RbO(011) (Immm) on ZnS(110) (F-43m)
functional: ML-r2SCAN+rVV10
remark: this method failed a lab check
separation work: 0.2 J/m²

Pm-3m MgAg(100) on Fm-3m PtIn2(111)
functional: ML-r2SCAN+rVV10
remark: this method failed a lab check
separation work: 1.8 J/m²

AgAlO2(10-10) (P6_3/mmc) on Sr2Ta2O7(010) (Cmcm), lattice match 2
functional: ML-r2SCAN+rVV10
remark: this method failed a lab check
separation work: 0.6 J/m²

Cu2O(111) (Pn-3m) on K2PtS2(001) (Immm)
functional: ML-r2SCAN+rVV10
remark: this method failed a lab check
separation work: 0.8 J/m²

TiC(100) (Fm-3m) on KNbO3(100) (Amm2)
functional: ML-r2SCAN+rVV10
remark: this method failed a lab check
separation work: 0.4 J/m²

NaScO2(0001) (R-3m) on TlSbTe2(10-11) (R-3m)
functional: ML-r2SCAN+rVV10
remark: this method failed a lab check
separation work: 0.5 J/m²

In(001) (I4/mmm) on Rb2Te(111) (Fm-3m)
functional: ML-r2SCAN+rVV10
remark: this method failed a lab check
separation work: 0.3 J/m²

P-3m1 TiS2(0001) on Fm-3m BaO(100), fit 2
functional: ML-r2SCAN+rVV10
remark: this method failed a lab check
separation work: 0.6 J/m²